Machine-learning estimates, not calculations

- Fd-3m YNi2(110) on I-42m NiSi3P4(102): estimated r2SCAN+rVV10 (remark: this method failed a lab check: work of separation) work of separation 3.3 J m⁻²
- BaZrO3 (100)/ZnSb (010): estimated r2SCAN+rVV10 work of separation 0.6 J m⁻²
- TiIr3 (110)/TiSb2 (112): estimated r2SCAN+rVV10 work of separation 3.9 J m⁻²
- Co2FeSi (111)/RbSmO2 (10-14): estimated r2SCAN+rVV10 (remark: this method failed a lab check: work of separation) work of separation 1.3 J m⁻²
- Ti5Si3 (0001)/GeSb2Te4 (0001): estimated r2SCAN+rVV10 (remark: this method failed a lab check: work of separation) work of separation 2.1 J m⁻²
- P63/mmc Ti2AlC(0001) on Pm-3m VIr3(111): estimated r2SCAN+rVV10 work of separation 5.7 J m⁻²
- Nb2B3 (010)/Pd2Si (10-10): estimated r2SCAN+rVV10 work of separation 3.9 J m⁻²
- PrPt2 (110)/W5Si3 (110): estimated r2SCAN+rVV10 work of separation 3.7 J m⁻²
- ScPt (110)/hexagonal Co (10-10): estimated r2SCAN+rVV10 work of separation 3.3 J m⁻²
- LaS (100)/LiCl (100): estimated r2SCAN+rVV10 (remark: this method failed a lab check: work of separation) work of separation 0.5 J m⁻²
- NbC (100)/ScAlN2 (010) [wurtzite (10-10)]: estimated r2SCAN+rVV10 (remark: this method failed a lab check: work of separation) work of separation 1.8 J m⁻²
- R32 Ni3Se2(01-12) on Pca21 ZrO2(110): estimated r2SCAN+rVV10 (remark: this method failed a lab check: work of separation) work of separation 0.5 J m⁻²